| Compound | Symmetry | System | Functional | Remark | Result |
|---|---|---|---|---|---|
| CsTlSb2Se4 | P21 | - | ML-r2SCAN meta-GGA | - | direction-averaged phonon thermal conductivity of the isotopically pure crystal at 300 K from the Boltzmann transport equation with r2SCAN 0.305 W/m·K |
| interface between Rh(111) and ZnO(10−10) | - | - | ML-r2SCAN+rVV10 with HSE06 band edges | - | φ_Bn 0.47 eV |
| amorphous Si55La40Al5 oxide | - | - | an ML model of a learned potential | - | density 4.10 g cm⁻³ |
| MgW2CN2 | R-3m, #166 | - | ML-r2SCAN meta-GGA | - | ΔE_f -0.64 eV/atom |
| amorphous Te60Nb23Ge12Al5 oxide | - | - | ML-r2SCAN+rVV10 | a learned potential made the glass | density 5.07 g cm⁻³ |
| melt-quenched amorphous Ge42S29Te7Zn22 | - | - | ML-r2SCAN meta-GGA | a learned potential made the glass | total dielectric constant (electronic + ionic) 18.9 |
| NpScTe2Cl3 | P4/nmm | - | ML-r2SCAN+rVV10 | - | ΔE_f -1.87 eV/atom |
| hexagonal GaN(11-20) grown on orthorhombic K2S3(010) | - | - | ML-r2SCAN+rVV10 | this method failed a lab check | separation work 0.81 J m⁻² |
| Ce5Al2S2 | Cmce, #64 | - | ML-r2SCAN meta-GGA | - | B_0 53 GPa |
| Ti3Fe3Sn2C4 | P-6 | (10-10) surface | ML-DFT (PBEsol) | - | vacuum work function 4.24 eV |
| orthorhombic BiVO4(010) grown on orthorhombic Ta3I7(001) | - | - | ML-r2SCAN+rVV10 | this method failed a lab check | separation work 0.18 J m⁻² |
| C6H8Na2O11S2 | P-1, #2 | - | ML-r2SCAN+rVV10 | - | electron effective mass m* 8.4 m0 |
| amorphous Pb oxide | - | - | ML-r2SCAN+rVV10 | a learned potential made the glass | Young's modulus E 29.7 GPa |
| two-layer CrPS3 | - | - | ML-r2SCAN+rVV10 | this method failed a lab check | interfacial work of separation 0.270 J m⁻² |
| In0.25Ga0.75Sb/InAs0.5625Sb0.4375 on In0.875Al0.125As(001) | - | - | ML-HSE06 + SOC | this method failed a lab check | valence band step from InAs0.5625Sb0.4375 to In0.25Ga0.75Sb 0.25 eV |
| Y10Ge3Si3 | P-62m, #189 | (10-10) surface plane | ML-r2SCAN meta-GGA | - | surface energy γ 1.33 J m⁻² |
| Ag3InHfO5 | Cc, #9 | tantalum on the hafnium site | ML-HSE06 hybrid DFT | further charges may be stable | E(0/-1) - E_VBM 2.21 eV |
| Sr3ScAs3 | Cmce, #64 | arsenic vacancy, in the growth that favours it most | ML-r2SCAN with HSE06 band edges | further charges may be stable | defect formation energy with E_F halfway between the VBM and CBM 1.10 eV |
| Mg4Be3ZnSb16 | R3 | - | ML-r2SCAN meta-GGA | - | electron effective mass m* 0.39 m0 |
| orthorhombic ZrO2(100) grown on cubic SrS(100) | - | - | ML-r2SCAN+rVV10 | this method failed a lab check | separation work 0.81 J m⁻² |
| CaY2Fe3C6 | Amm2, #38 | - | ML-r2SCAN meta-GGA | - | electrical resistivity at 300 K 102 μΩ-cm |
| junction between GaAs and Hg0.375Zn0.625S0.6875Se0.3125, strained to Si0.25Ge0.75 (001) | - | - | ML-HSE06 + SOC | this method failed a lab check | valence band step from Hg0.375Zn0.625S0.6875Se0.3125 to GaAs 0.85 eV |
| Pnnm InS(101) on R-3m GaGeTe(0001) | - | - | ML-r2SCAN+rVV10 with HSE06 band edges | - | valence band step from GaGeTe to InS -0.66 eV |
| amorphous Si41Ge28Se31 | - | - | ML-r2SCAN with HSE06's shift | a learned potential made the glass; this method failed a lab check | predicted Tauc-plot optical bandgap 1.09 eV |